Estimated by a model fitted to DFT

{"compound": "theta-Al2O3", "space_group": "C2/m", "system": "Co at an interstitial site and a single N interstitial side by side", "method": "ML-estimated HSE06", "remark": "shallow levels aren't counted", "position of the +2/+1 level above the VBM [eV]": 1.72}